Estimated by a model fitted to DFT

Rh2P(110) with a HfW2(100) overlayer was studied in ML-r2SCAN+rVV10, where its separation work equals 4.64 J m⁻².
Cu3Au(100) with a Nb3Sn(100) overlayer was studied in ML-r2SCAN+rVV10, where its separation work equals 3.62 J m⁻².
Hf3AlN(010) with a LiTl(100) overlayer was studied in ML-r2SCAN+rVV10, where its separation work equals 2.74 J m⁻².
Within ML-r2SCAN+rVV10, TaS2(0001) with a LaRh(111) overlayer is found to have a separation work of 1.93 J m⁻².
Within ML-r2SCAN+rVV10, Pnma Ca3AsN(100) on F-43m BeTe(110) is found to have a separation work of 0.35 J m⁻².
Within ML-r2SCAN+rVV10, tetragonal HfO2(101) with a CuAlSe2(101) overlayer is found to have a separation work of 0.9 J m⁻².
Bi2O2Se(101) with a Nb3Te(111) overlayer was studied in ML-r2SCAN+rVV10 (remark: this method failed a lab check: work of separation), where its separation work equals 2.61 J m⁻².
Within ML-r2SCAN+rVV10, MoSi2(001) with a HfC(100) overlayer is found to have a separation work of 4.1 J m⁻².
Within ML-r2SCAN+rVV10, TaMoN(001) with a WTe2(001) overlayer is found to have a separation work of 0.93 J m⁻².
Within ML-r2SCAN+rVV10, BaHI(001) with an Ir3Si(001) overlayer (remark: this method failed a lab check: work of separation) is found to have a separation work of 0.83 J m⁻².
P-62m TaN(11-20) on P42/mnm TaO2(110) was studied in ML-r2SCAN+rVV10, where its separation work equals 1.41 J m⁻².
Sb(0001) on Si-ended La2SiO5(010) (X1 oxyorthosilicate structure) was studied in ML-r2SCAN+rVV10 (remark: this method failed a lab check: a work of adhesion's change between two substrates), where its ideal work of separation (W_sep) equals 0.32 J m⁻².
Within ML-r2SCAN+rVV10, NbIr(101) with a VN(100) overlayer is found to have a separation work of 3.29 J m⁻².
TiB2(10-11) with a Re(0001) overlayer was studied in ML-r2SCAN+rVV10, where its separation work equals 4.57 J m⁻².
R-3m Sb(0001) on C2221 BaNb2O6(010) was studied in ML-r2SCAN+rVV10 (remark: this method failed a lab check: work of separation), where its separation work equals 0.31 J m⁻².
Within ML-r2SCAN+rVV10, F-43m YPtSb(110) on R-3m RbLaS2(10-14) is found to have a separation work of 0.79 J m⁻².